Estimates, from a fitted model

For each compound: ML-estimated band gap [electronvolts]; ML-estimated static dielectric constant; ML-estimated Debye temperature Θ_D [K]; ML-estimated enthalpy of formation [eV atom⁻¹]; ML-estimated volume per atom [Å³]
NdLiNO: 2.11 22 427 -2.10 12.87
Li2Zn2GeTeS4: 2.56 9 295 -0.92 21.5
FeAg4S3: 1.13 15 177 -0.26 19.79
CsNd0.2Sc0.8HgSe3: 2.19 16 159 -1.32 29.9
NdRhO4: 0.51 17 430 -2.13 12.53
Na2.45Sr3.55GaAs4: 1.28 14 258 -0.98 27.4
Si0.2Te0.3Pb0.8Se0.7: 0.61 90 163 -0.43 29.4
As0.43P0.57: 0.23 15 256 -0.03 20.9